{"compound": "Ta2Ti4Ba4NaKN12", "space_group": "P4/nmm", "method": "ML-r2SCAN", "density [g/cm³]": 5.82}
{"compound": "Y13SrRb12SbS25", "space_group": "P1", "system": "neutral Va_S", "method": "ML-r2SCAN", "change of the net moment by a vacancy [μB]": 0.004}
{"compound": "Ag3IrBa2", "space_group": "Cm", "method": "ML-r2SCAN", "states at Fermi level [per eV per atom]": 0.367}
{"compound": "V2Fe5Te", "space_group": "I4/mmm", "method": "ML-r2SCAN", "Young's modulus [GPa]": 131}
{"compound": "CuCoAs2", "space_group": "Pmm2", "method": "ML-r2SCAN+rVV10", "magnetisation [T]": 0.016}
{"compound": "Sn2PtNi", "space_group": "P-3m1", "method": "ML-r2SCAN", "longitudinal sound speed [km/s]": 4.32}
{"compound": "Na5InCl8", "space_group": "Cmmm", "method": "ML-r2SCAN+rVV10", "electron mass (along c) [m_e]": 0.67}
{"compound": "Ni2In4Ba4Te3Se9", "space_group": "P-1", "system": "at T = 300 K", "method": "ML-r2SCAN+rVV10", "frequency below which heat is carried (50%) [cm-1]": 25.0}